Predictions of a model fitted to DFT for possibly hypothetical materials (not calculations):

Calculations on Sc3Zn2In3Te10Se (space group P-1) with ML-r2SCAN+rVV10 yield an estimated band gap of 0.9 eV. Calculations on Mn8MoC6Sb2 (space group Cm) with ML-GGA-PBEsol yield an estimated band gap of 0.0 eV.